In place of calculations or measurements, all entries below give a machine-learned model's estimate of what the named method would yield. Some random noise has been added.

In estimated DFT-HSE06, the binding energy (positive means attraction) for neutral defects associated with interstitial O next to interstitial Zr in monoclinic ZrO2 (P21/c) is about 5.2 eV.
In this work, the incremental binding energy (separate cluster and interstitial minus the combined complex, all neutral) for a vacancy whose nearest neighbours include one Sn in Ge after capturing the Pd interstitial at the estimated DFT-HSE06 level is about 2.6 eV.
The short answer is that the estimated DFT-HSE06 E_bind (positive = bound) for neutral pair from neutral constituents for interstitial Fe next to interstitial Ta in HfZrO4 (Pc, an ordered alloy) is 0.41 eV.
The table lists the estimated DFT-r2SCAN segregation energy per dopant atom for an interstitial C atom at the boundary between Si(110) and a film of LaIr2 (relaxed from COD 2310884) (remark: an idealized interface) as -2.7 eV.
Estimated DFT-r2SCAN | an overlayer of Ag(001) on TiC(001) (rock salt type) with Cr impurities at 1.1e15 cm⁻² at the buried interface (remark: not checked against measurements) | work of adhesion (energy per area to part the interface into relaxed surfaces, leaving the impurity where the energy is lower) | 2.3 J/m²
The interfacial segregation energy (energy at the preferred interface site, taking the semiconductor interior as zero) for an interstitial W atom at the interface that Si(110) forms with Hf (hcp) (remark: an idealized interface), according to estimated DFT-r2SCAN, is -3.99 eV.
